Estimated by a model fitted to DFT

ScB$_{2}$(0001) (P6/mmm) covered by TiAl(001) (P4/mmm) | ML-predicted r2SCAN+rVV10 | work of separation per unit area 7.9 J m-2
WC(10-10) (P-6m2) covered by Hf(0001) (P6$_{3}$/mmc) | ML-predicted r2SCAN+rVV10 | work of separation per unit area 5.67 J m-2
Te$_{2}$O$_{5}$(001) (P2$_{1}$) covered by Ni$_{3}$Si(110) (Pm-3m) | ML-predicted r2SCAN+rVV10 (remark: this method failed a lab check: work of separation) | work of separation per unit area 1.68 J m-2
AgScO$_{2}$(0001) (R-3m) covered by ScPt$_{3}$(100) (Pm-3m) | ML-predicted r2SCAN+rVV10 (remark: this method failed a lab check: work of separation) | work of separation per unit area 2.24 J m-2
Pm-3m FeCo(110) on I4/mcm Mo2B(211) | ML-predicted r2SCAN+rVV10 | work of separation per unit area 5.09 J m-2
In$_{4}$Te$_{3}$(010) (Pnnm) covered by BP(110) (F-43m) | ML-predicted r2SCAN+rVV10 | work of separation per unit area 0.71 J m-2
HfO$_{2}$(111) (Fm-3m) covered by PbF$_{2}$(111) (Fm-3m) | ML-predicted r2SCAN+rVV10 | work of separation per unit area 0.95 J m-2
Ba$_{2}$SnO$_{4}$(001) (I4/mmm) covered by TaN(11-20) (P-62m) | ML-predicted r2SCAN+rVV10 (remark: this method failed a lab check: work of separation) | work of separation per unit area 0.63 J m-2